Estimated by a model fitted to DFT

- monoclinic HfO2 in P21/c, S on the O site paired with a Cr interstitial: ML-predicted HSE06 (remark: shallow levels aren't counted) transition level above valence band (+3/+2) 2.03 eV